About these data: all values are estimated by a machine-learned model of the named method and are neither calculated nor measured. Some random noise has been added.

Q: What is the ML-predicted DFT-r2SCAN interfacial dopant segregation energy for an interstitial N atom at the Si(111) face beneath a layer of Ca (fcc) (remark: an idealized interface)? A: about -2.6 eV.
Q: What is the ML-predicted DFT-r2SCAN segregation energy (final minus initial energy as the dopant leaves the semiconductor interior for the best interface site) for substitutional S on the Si site placed at the ReSi (relaxed from COD 4124670)-on-SiGe(001) interface (remark: an idealized interface)? A: -2.59 eV.
Next is one Zn atom in place of a host Si atom at the TiRu (relaxed from COD 1537946)/Si(001) interface (remark: an idealized interface), where ML-predicted DFT-r2SCAN puts the segregation energy per dopant atom at about -2.2 eV.
Next is the Pt/Ge(111) interface with a single Sc interstitial (remark: an idealized interface), where ML-predicted DFT-r2SCAN puts the segregation energy (dopant energy at the best interface site minus that inside the semiconductor) at -3.08 eV.
In this work, the segregation energy (dopant energy at the best interface site minus that inside the semiconductor) for one Cr atom in an interstitial position at the interface of Yb3Ge5 on Si(111) (remark: an idealized interface) at the ML-predicted DFT-r2SCAN level is -0.69 eV.
The predicted segregation energy (minimum dopant energy over interface sites minus its energy within the semiconductor) for interstitial Zn at the buried interface of amorphous Tm0.7Al0.3O0.91N0.39-covered SiGe3(001) (remark: an idealized interface; a learned potential made the glass), using ML-predicted DFT-r2SCAN, is -3.8 eV.
The best-site segregation energy that ML-predicted DFT-r2SCAN assigns to the Ga_Si substitutional defect at the boundary between SiGe(001) and a film of CaGe (remark: an idealized interface) is -0.94 eV.
The predicted segregation energy (final minus initial energy as the dopant leaves the semiconductor interior for the best interface site) for interstitial Mo at the boundary between Si(001) and a film of amorphous Mg0.8Al0.2O1.1 (remark: an idealized interface; a learned potential made the glass), using ML-predicted DFT-r2SCAN, is 0.15 eV.
Note that the ML-predicted DFT-r2SCAN dopant segregation energy (best interface site relative to the semiconductor interior, negative if the interface is preferred) for the Ni2Si/Ge(001) interface with one vanadium atom in an interstitial position (remark: an idealized interface) is -2.6 eV.
This section concerns Bi on a host lattice site at an interface site in the ZrAg (relaxed from COD 1509569)/Si(001) stack (remark: an idealized interface), whose energy of segregation (dopant at the optimal interface site minus dopant in the semiconductor) in ML-predicted DFT-r2SCAN is -1.2 eV.
The ML-predicted DFT-r2SCAN result for the interface segregation energy (referenced to the dopant inside the semiconductor, negative if the best interface site attracts it) of Bi on the Si sublattice at the interface that Si(001) forms with PtZn (remark: an idealized interface) is -1.1 eV.
[ML-predicted DFT-r2SCAN] The interface segregation energy (lowest-energy interface site minus semiconductor bulk site) for an interstitial Ru atom at the interface that Ge(001) forms with SrSi (remark: an idealized interface) is -2.0 eV.
ML-predicted DFT-r2SCAN predicts the segregation energy per atom (most stable interface position minus a position inside the semiconductor) for interstitial C at the PdCu3/Si(111) interface (remark: an idealized interface) to be -2.3 eV.
If ML-predicted DFT-r2SCAN is used for an interstitial H atom at the junction of amorphous Al0.8Y0.2O1.5 and Ge(001) (remark: an idealized interface; a learned potential made the glass), the resulting energy of segregation (dopant at the optimal interface site minus dopant in the semiconductor) is -1.91 eV.
In this work, the energy of segregation (dopant at the optimal interface site minus dopant in the semiconductor) for an interstitial Mn atom at the interface of SiGe(110) with an overlayer of PtSi (MnP type) (remark: an idealized interface) at the ML-predicted DFT-r2SCAN level is about -1.97 eV.
For substitutional C on the Si site at the junction of Pd2Ge (Fe2P type) and Si(111) (remark: an idealized interface), the segregation energy (negative when the best interface site is more stable than a site inside the semiconductor) expected from ML-predicted DFT-r2SCAN is -0.5 eV.
